Learned estimates of DFT results for materials that may not exist.

Calculations on rhombohedral Y8TlSb3Te4 (#166) with ML-r²SCAN+rVV10 yield a rigidity modulus of 37.1 GPa.

Calculations on the (0001) surface plane of trigonal Hf3Ta2Mo6 (#164) with ML-DFT (r2SCAN) yield a work function φ of 3.51 eV.

With ML-r²SCAN+rVV10, we obtain for the (1 0 0) surface plane of triclinic MgSi2Y2O8 (#2) an ionization potential of 6.96 eV.

With ML-r²SCAN with HSE06 band edges, we obtain for tantalum monoboride in contact with 4H-SiC(0001) (remark: this method failed a lab check) an n-type barrier height of 1.34 eV.

Calculations on a film of Ir2Si(010) (Pnma) on SrMg2Bi2(0001) (P-3m1) with ML-r²SCAN+rVV10 with HSE06 band edges (remark: this method failed a lab check) yield an n-type barrier height of 0.46 eV.

With ML-HSE06 + SOC, we obtain for In0.125Ga0.875As0.375Sb0.625/Hg0.3125Zn0.6875Se0.1875Te0.8125 on InP(001) (remark: this method failed a lab check) a conduction band offset Ec(Hg0.3125Zn0.6875Se0.1875Te0.8125) − Ec(In0.125Ga0.875As0.375Sb0.625) of 0.11 eV.

Calculations on trigonal MgBeGeC2 (#156) with ML-DFT (r2SCAN) yield a bulk modulus B0 of 161 GPa.

With ML-r²SCAN+rVV10 with HSE06 band edges, we obtain for Fm-3m LaSe(100) on Fm-3m RbCl(110), fit 4 (remark: this method failed a lab check) an n-type barrier height of 0.58 eV.

Calculations on CuPd(110)/lithium phosphate (110) (lithiophosphate type) with ML-r²SCAN+rVV10 with HSE06 band edges yield an n-type barrier height of 4.96 eV.

Calculations on monolayer MoTe2 on Mo(110) with ML-r²SCAN+rVV10 yield an unrelaxed work of adhesion of 1.59 J/m2.

Calculations on a film of BaMoO3(110) (Pm-3m) on CdZnTe2(100) (P-4m2) [zincblende (110)] with ML-r²SCAN+rVV10 (remark: this method failed a lab check) yield a work per unit area to separate the interface into two free surfaces of 0.71 J/m2.

Calculations on a single Co ↔ Si site swap in trigonal Co5Si (#164) (charge: 0) with ML-DFT (r2SCAN) yield a formation energy of a close antisite pair of -0.04 eV.